Estimated by a model fitted to DFT

ML-predicted r2SCAN+rVV10 run on hexagonal VP(10-10)/trigonal Hf₂N₂S(01-11) (remark: this method failed a lab check: work of separation) finished: interface separation energy = 0.9 J m-2
ML-predicted r2SCAN+rVV10 run on B2 TiRe(110)/tetragonal AgInSe₂(110) (remark: this method failed a lab check: work of separation) finished: interface separation energy = 2.4 J m-2
ML-predicted r2SCAN+rVV10 run on P-3m1 SrMg2Sb2(0001) on R-3m TlBiTe2(0001) finished: interface separation energy = 0.6 J m-2
ML-predicted r2SCAN+rVV10 run on tetragonal Ta₄N₅(001)/cubic LaCd(111) finished: interface separation energy = 2.2 J m-2
ML-predicted r2SCAN+rVV10 run on Hf(0001) on NaF(001) (rock salt structure) (remark: this method failed a lab check: a work of adhesion's change between two substrates) finished: work of interfacial separation per unit area = 0.6 J m-2
ML-predicted r2SCAN+rVV10 run on tetragonal ZrO₂(101)/orthorhombic PbBr₂(100) finished: interface separation energy = 0.3 J m-2
ML-predicted r2SCAN+rVV10 run on bcc Na(100)/cubic ScAuSn(100) (remark: this method failed a lab check: work of separation) finished: interface separation energy = 1.2 J m-2
ML-predicted r2SCAN+rVV10 run on hexagonal MgB₂(10-10)/rhombohedral CuRhO₂(10-14) (remark: this method failed a lab check: work of separation) finished: interface separation energy = 4.1 J m-2
ML-predicted r2SCAN+rVV10 run on tetragonal Ta₂Ni(211)/cubic Pd₁₆S₇(110) finished: interface separation energy = 4.3 J m-2
ML-predicted r2SCAN+rVV10 run on cubic Rb₂SnCl₆(111)/hexagonal CdS(10-10) finished: interface separation energy = 0.3 J m-2
ML-predicted r2SCAN+rVV10 run on cubic YPt₃(100)/hexagonal TaS₂(0001) finished: interface separation energy = 1.9 J m-2
ML-predicted r2SCAN+rVV10 run on B2 HoMg(100)/hexagonal MoS₂(0001) (remark: this method failed a lab check: work of separation) finished: interface separation energy = 1.8 J m-2
ML-predicted r2SCAN+rVV10 run on tetragonal ZrS(001)/orthorhombic Si₂N₂O(110) (remark: this method failed a lab check: work of separation) finished: interface separation energy = 1.5 J m-2
ML-predicted r2SCAN+rVV10 run on hexagonal Hf₅Ge₃(10-10)/hexagonal Cd(0001) finished: interface separation energy = 2.5 J m-2
ML-predicted r2SCAN+rVV10 run on tetragonal FePt(101)/hexagonal Sm(0001) finished: interface separation energy = 3.4 J m-2
ML-predicted r2SCAN+rVV10 run on cubic RbI(110)/cubic ZrO₂(110) finished: interface separation energy = 0.5 J m-2
ML-predicted r2SCAN+rVV10 run on Pm-3m VTc(110) on Fd-3m ZrMo2(110) finished: interface separation energy = 5 J m-2
ML-predicted r2SCAN+rVV10 run on Fd-3m PrPt2(111) on P63/mmc Re(0001) finished: interface separation energy = 4 J m-2
ML-predicted r2SCAN+rVV10 run on hexagonal VB₂(10-11)/hexagonal LaCu₂(10-11) finished: interface separation energy = 3.1 J m-2
ML-predicted r2SCAN+rVV10 run on Fm-3m ThP(100) on P21/c TlAsS2(001) (remark: this method failed a lab check: work of separation) finished: interface separation energy = 1 J m-2
ML-predicted r2SCAN+rVV10 run on tetragonal Dy₂O₂Te(102)/tetragonal SnO(001) finished: interface separation energy = 0.4 J m-2
ML-predicted r2SCAN+rVV10 run on Fe(110)/ZnF₂(100) (rutile type) interface (remark: this method has passed no lab check, and failed one on pairs that react) finished: work of interfacial separation per unit area = 1.3 J m-2
ML-predicted r2SCAN+rVV10 run on P-43m Cu3NbS4(110) on Pnma YFeO3(100) finished: interface separation energy = 1.2 J m-2
ML-predicted r2SCAN+rVV10 run on Ru(0001)/Al₂O₃(100) (β-gallia structure) interface (remark: this method failed a lab check: a work of adhesion's change between two substrates) finished: work of interfacial separation per unit area = 0.8 J m-2